Task: estimate the ML-DFT-r2SCAN result for LaPtIn$_4$ (R3m, #160).
Answer: electron-phonon resistivity at 300 K 33.3 micro-ohm cm

Task: estimate the ML-DFT-r2SCAN result for BaBiO$_2$(NO$_3$) (Cm, #8) (remark: without LO-TO splitting).
Answer: highest Γ-point phonon frequency 1448 cm⁻¹

Task: estimate the ML-DFT-r2SCAN result for TlAg2AsO4 (I41/amd).
Answer: electron band mass 0.64 m_0

Task: estimate the ML-r2SCAN+rVV10 result for a Fm$\bar{3}$m Ni (110)/Fd$\bar{3}$m ZnAl$_2$O$_4$ (111) stack (remark: this method failed a lab check).
Answer: work of separation per unit area 3.00 J/m^2

Q: What does ML-DFT-r2SCAN give for a (011)-oriented surface of neodymium aluminate (NdAlO$_3$) (Pnma, #62) (remark: 4f levels left out)?
A: The IP is 5.90 eV.

Task: estimate the ML-DFT-r2SCAN result for LiY$_5$S$_8$ (F$\bar{4}$3m, #216).
Answer: m$_h$* 2.22 m_0

Q: What does ML-r2SCAN+rVV10 give for bilayer NbTe$_3$ (remark: this method failed a lab check)?
A: The separation energy per unit area is 0.409 J/m^2.

Q: What does ML-r2SCAN+rVV10 give for Fd-3m TiW(110) [bcc (110)] on P63/mmc WS2(0001) (remark: this method failed a lab check)?
A: The work of separation per unit area is 1.61 J/m^2.

Q: What does ML-r2SCAN on a learned potential's paths give for V$_{Al}$ migration in Mg$_2$AlBiP$_2$O$_{10}$ (P$\bar{1}$, #2) (ion charge: 2, path: the easiest)?
A: The diffusion energy barrier is 2.30 eV.

Task: estimate the ML-r2SCAN+rVV10 with HSE06 band edges result for a film of TiN (001) on orthorhombic perovskite-type YAlO$_3$ (001).
Answer: E$_c$ − E$_F$ at the interface 2.72 eV

Task: estimate the ML-r2SCAN+U result for a (31$\bar{1}$)-oriented surface of Sr$_2$Mn$_2$PbO$_8$ (C2/m, #12) (from the bulk band edges).
Answer: IP 5.76 eV

Q: What does ML-DFT-HSE06 give for Ca$_2$Os$_3$O$_8$ (C2/m, #12)?
A: The ε$_∞$ is 5.48.

Task: estimate the ML-r2SCAN+rVV10 with HSE06 band edges result for I-42m Cu2CdSnTe4(101) on I-42d CuPdSe2(103).
Answer: valence band offset of the film with respect to the substrate 0.35 eV

Q: What does ML-r2SCAN+rVV10 with HSE06 band edges give for a R$\bar{3}$m RbErS$_2$ (0001)/P6$_3$/mmc CaIn$_2$P$_2$ (0001) junction (remark: 4f levels left out)?
A: The valence band offset of the film with respect to the substrate is -0.01 eV.

Task: estimate the ML-DFT-r2SCAN result for CaPt$_5$S$_3$ (Cmcm, #63).
Answer: shear modulus 44.4 GPa

Task: estimate the ML-DFT-r2SCAN result for a neutral O vacancy in K2Zr(BO3)2 (R-3m) (O-rich).
Answer: defect formation enthalpy ΔH$_f$ 6.76 eV

Task: estimate the ML-r2SCAN+rVV10 with HSE06 band edges result for Pm-3n Nb3Te(100) on P63mc AlN(10-10) (remark: this method failed a lab check).
Answer: E$_c$ − E$_F$ at the interface 2.51 eV

Task: estimate the ML-DFT-r2SCAN result for a BePd contact to Si (111).
Answer: energy per unit interface area 0.41 J/m^2

Q: What does ML-DFT-r2SCAN give for the (0001) surface of Cu3MgS8 (R-3)?
A: The WF is 5.42 eV.

Task: estimate the ML-DFT-r2SCAN result for Li$_2$NbN$_2$ (P$\bar{3}$m1, #164).
Answer: ħω_p 4.52 eV

Q: What does ML-DFT-r2SCAN give for Ag and Te on each other's sites in Ag5TeS6 (C2/m) (charge: 0)?
A: The formation energy of a pair of neighbouring anti-site defects is 0.42 eV.

Task: estimate the ML-r2SCAN on a learned potential's paths result for V$_{Rh}$ migration in Co$_2$Rh (Pbcn, #60) (path: the easiest).
Answer: diffusion energy barrier 1.50 eV

Task: estimate the ML-DFT-r2SCAN result for the (100) surface of ScFe2Ga (Fm-3m).
Answer: surface energy 1.36 J/m^2

Q: What does ML-r2SCAN+rVV10 give for PbPtBaS4 (C2/c) (T/K = 300)?
A: The lattice thermal conductivity κ$_l$ in the absence of isotopic disorder is 1.36 W m⁻¹ K⁻¹.